# Properties predicted by machine learning for known or invented materials (not first-principles results)

When the β-AlInxGa1−xO3 (x = 0.5)/β-(InxGa1−x)2O3 (x = 0.125) heterojunction, pseudomorphic on β-Ga2O3(−201) is calculated with an ML model of a dielectric-dependent hybrid+SOC (remark: this method failed a lab check), the conduction band offset Ec(β-In0.25Ga1.75O3) − Ec(β-AlIn0.5Ga0.5O3) is -0.33 eV.
When Im-3m W(110) on P63/mmc C(0001) is calculated with ML-r²SCAN+rVV10 (remark: this method failed a lab check), the work of separation per unit area is 0.83 J m⁻².
When Gd1 Ge1 Po1 (No. 4) is calculated with ML-r2SCAN meta-GGA, the predicted bandgap is 0.00 eV.
We ran ML-r2SCAN meta-GGA on a SrSi/H-terminated diamond(111) stack and found that its specific interface energy γi is -0.46 J m⁻².
We ran ML-HSE06 on a learned potential's paths on Ag migration by the vacancy mechanism in Ag2FeSiS4 (I-42m) (charge: 1, path: the easiest) and found that its migration barrier is 0.43 eV.
When Co2NiSi (Fm-3m) is calculated with ML-r2SCAN meta-GGA, the formation energy is -0.25 eV per atom.
We ran ML-r²SCAN+rVV10 on C14H13N3O3 (No. 9) and found that its predicted bandgap is 2.43 eV.
When amorphous Si0.86Ca0.14O1.4N0.31 is calculated with ML-r2SCAN meta-GGA (remark: a learned potential made the glass), the DC dielectric constant is 5.99.
When a neutral missing S atom (v_{S}) in Cs1 Gd1 S2 (No. 166) (under sulfur-rich conditions) is calculated with ML-r²SCAN+rVV10, the defect formation enthalpy ΔHf is 5.08 eV.
When Cs2 Se3 (No. 71) is calculated with ML-HSE06 hybrid DFT, the predicted bandgap is 1.69 eV.
We ran ML-r2SCAN meta-GGA on Hf2 O12 P2 S1 (No. 9) and found that its hole effective mass mh* is 6.4 m0.
We ran ML-r²SCAN, quasi-harmonic to first order on YZrNi2Si2 (Pmn21) and found that its r²SCAN orientation-averaged coefficient of linear thermal expansion at room temperature is 9.2 ppm/°C.
We ran ML-HSE06 hybrid DFT on Fr2 Mg1 Te2 (No. 72) and found that its ε∞ is 4.20.
When the (010) surface of CsMgAlSe3 (Cc) is calculated with ML-r2SCAN meta-GGA, the E_vac − E_VBM is 5.04 eV.
When a ZrRh3/SiGe(100) stack is calculated with ML-r2SCAN meta-GGA, the specific interface energy γi is -0.67 J m⁻².
We ran ML-r2SCAN meta-GGA on a BiAg gate on a-HfO2 (remark: a learned potential made the glass) and found that its ideal work of separation with unrelaxed surfaces is 0.26 J m⁻².